These calculated values have been blurred a little, so none is exact

Si, interstitial La diffusion, charge state +3 / approximate HSE06 (remark: At the highest saddle the closed shell isn't the lowest electronic state; If the spin changes on the way, to 2 unpaired electrons, the barrier in r2SCAN could be as low as 0.94 eV; If the spin changes on the way, to 2 unpaired electrons, the barrier in HSE06 could be as low as 1.17 eV) / migration energy (E_m) for three-dimensional transport: 1.71 eV
aluminum arsenide AlAs, migration of the S(As)–v(As) pair, charge state +2 / approximate HSE06 (remark: The guest and the vacancy have formal charges of one sign, so they may repel, and be kept together only by the definition) / migration energy (E_m) for three-dimensional transport: 1.89 eV
monoclinic indium gallium zinc oxide InGaZnO₄ (P2/m, no. 10), interstitial vanadium diffusion, ordered crystalline, charge state +4, unpaired electrons: 1 / approximate r2SCAN (remark: In r2SCAN a form with the displaced host atom further from the guest, or the host further rearranged, lies up to 0.4 eV below the lowest compact form) / energy barrier for migration along [0 1 0]: 1.47 eV
Ge, interstitial He diffusion, charge state 0 / approximate r2SCAN / migration energy (E_m) for three-dimensional transport: 0.45 eV
trigonal lanthanum oxide La₂O₃ (P3̄m1, no. 164), migration of the Cl(O)–v(O) pair, hexagonal, charge state +3 / approximate r2SCAN (remark: The guest and the vacancy have formal charges of one sign, so they may repel, and be kept together only by the definition; In r2SCAN a form with the empty site further from the guest, or the host further rearranged, lies up to 0.2 eV below the lowest compact form) / migration barrier in the (0 0 1) plane: 0.7 eV
tetragonal GeO₂ (P4₂/mnm, no. 136), interstitial H diffusion, rutile, charge state +1 / approximate r2SCAN / energy barrier for migration along [0 0 1]: 0.2 eV
hexagonal Ti (P6₃/mmc, no. 194), migration of the Re(Ti)–v(Ti) pair, hcp / approximate r2SCAN / migration barrier in the (0 0 1) plane: 1.26 eV
orthorhombic hafnium oxide HfO₂ (Pca2₁, no. 29), interstitial In diffusion, polar orthorhombic, charge state +3 / approximate r2SCAN (remark: r2SCAN's barrier changed by +0.53 eV from the smaller supercell to the larger, so it may not be converged in the cell's size) / energy barrier for migration along [0 0 1]: 2.1 eV
hexagonal CSi (P6₃mc, no. 186), interstitial Ca diffusion, 4H, charge state +2 / approximate r2SCAN / migration barrier in the (0 0 1) plane: 2.89 eV
cubic scandium oxide Sc₂O₃ (Ia3̄, no. 206), interstitial Mo diffusion, bixbyite, charge state +2, unpaired electrons: 2 / approximate HSE06 / migration energy (E_m) for three-dimensional transport: 2.53 eV
indium phosphide InP, interstitial vanadium diffusion, charge state +3, unpaired electrons: 2 / approximate r2SCAN (remark: The program warned of excitonic_instability at the lowest form or on the highest hop, so an electronic state may not be the lowest) / migration energy (E_m) for three-dimensional transport: 1.09 eV
ZrN (Fm-3m), Pt migration by the vacancy mechanism, rock-salt, on Zr's site, paired with a vacancy of Zr / approximate r2SCAN / migration energy (E_m) for three-dimensional transport: 3.36 eV